Estimated by a model fitted to DFT

Task: estimate the ML-predicted HSE06 result for the P–F complex (P_O–Fᵢ) in monoclinic hafnia [P2₁/c, monoclinic] (remark: shallow levels aren't counted).
Answer: (4+/6+) CTL above the VBM 1.2 eV

Q: What does estimated HSE06 give for the F–Cl complex (F_O–Clᵢ) in hafnon (hafnium silicate) (remark: shallow levels aren't counted)?
A: The (+/2+) CTL above the VBM is 2.74 eV.

Task: estimate the surrogate HSE06 result for the Mn–vacancy complex (Mn_Al–V_Al) in alpha-aluminum oxide (remark: shallow levels aren't counted).
Answer: (-/0) CTL above the VBM 1.32 eV

Q: What does ML-estimated HSE06 give for a gallium divacancy (V_Ga–V_Ga) in monoclinic gallium(III) oxide (remark: shallow levels aren't counted)?
A: The (3-/2-) CTL above the VBM is 2.48 eV.

Task: estimate the ML-HSE06 result for C on Al's site next to Ca on Al's site in wurtzite AlN [P63mc] (remark: shallow levels aren't counted).
Answer: (3-/2-) CTL above the VBM 5.37 eV

Q: What does estimated HSE06 give for P on Si's site next to a vacancy of Si in 4H-SiC [P63mc] (remark: shallow levels aren't counted)?
A: The (0/+) CTL above the VBM is 0.66 eV.